{"compound": "amorphous Te60O25S15", "method": "ML-r²SCAN with HSE06's shift", "remark": "a learned potential made the glass; this method failed a lab check", "estimated band gap energy by the Tauc method [eV]": 1.07}
{"compound": "amorphous Si56Al44 oxynitride with 50% N", "method": "ML-r²SCAN with HSE06's shift", "remark": "a learned potential made the glass; this method failed a lab check", "estimated band gap energy by the Tauc method [eV]": 5.06}
{"compound": "amorphous Ge9Te37Se54", "method": "ML-r²SCAN with HSE06's shift", "remark": "a learned potential made the glass; this method failed a lab check", "estimated band gap energy by the Tauc method [eV]": 0.94}
{"compound": "amorphous Te51S29Sb14Sn6", "method": "ML-r²SCAN with HSE06's shift", "remark": "a learned potential made the glass; this method failed a lab check", "estimated band gap energy by the Tauc method [eV]": 0.63}
{"compound": "amorphous Si0.53Ca0.26La0.16B0.05O1.03N0.4", "method": "ML-r²SCAN with HSE06's shift", "remark": "a learned potential made the glass; this method failed a lab check", "estimated band gap energy by the Tauc method [eV]": 4.90}
{"compound": "amorphous Sb56S44", "method": "ML-r²SCAN with HSE06's shift", "remark": "a learned potential made the glass; this method failed a lab check", "estimated band gap energy by the Tauc method [eV]": 0.77}
{"compound": "amorphous Ge4Te82Se14", "method": "ML-r²SCAN with HSE06's shift", "remark": "a learned potential made the glass; this method failed a lab check", "estimated band gap energy by the Tauc method [eV]": 0.55}
{"compound": "amorphous Sb30B31Se39", "method": "ML-r²SCAN with HSE06's shift", "remark": "a learned potential made the glass; this method failed a lab check", "estimated band gap energy by the Tauc method [eV]": 1.09}
{"compound": "amorphous Si0.94Lu0.06O1.31N0.44", "method": "ML-r²SCAN with HSE06's shift", "remark": "a learned potential made the glass; this method failed a lab check", "estimated band gap energy by the Tauc method [eV]": 5.43}
{"compound": "amorphous As76Sn24", "method": "ML-r²SCAN with HSE06's shift", "remark": "a learned potential made the glass; this method failed a lab check", "estimated band gap energy by the Tauc method [eV]": 0.47}
{"compound": "amorphous Ge44Se41Ga15", "method": "ML-r²SCAN with HSE06's shift", "remark": "a learned potential made the glass; this method failed a lab check", "estimated band gap energy by the Tauc method [eV]": 0.73}
{"compound": "amorphous Mg0.88B0.12O0.41N0.43", "method": "ML-r²SCAN with HSE06's shift", "remark": "a learned potential made the glass; this method failed a lab check", "estimated band gap energy by the Tauc method [eV]": 2.89}
{"compound": "amorphous Si0.61Y0.39O0.98N0.55", "method": "ML-r²SCAN with HSE06's shift", "remark": "a learned potential made the glass; this method failed a lab check", "estimated band gap energy by the Tauc method [eV]": 4.70}
{"compound": "amorphous HfO2-Nb2O5-SiO2 (molar ratio 58.1:16.3:25.6)", "method": "ML-r²SCAN with HSE06's shift", "remark": "a learned potential made the glass; this method failed a lab check", "estimated band gap energy by the Tauc method [eV]": 4.48}
{"compound": "amorphous Hf90Ni10 oxide", "method": "ML-r²SCAN with HSE06's shift", "remark": "a learned potential made the glass; this method failed a lab check", "estimated band gap energy by the Tauc method [eV]": 4.94}
{"compound": "amorphous Al0.77Hf0.23O0.81N0.54", "method": "ML-r²SCAN with HSE06's shift", "remark": "a learned potential made the glass; this method failed a lab check", "estimated band gap energy by the Tauc method [eV]": 4.17}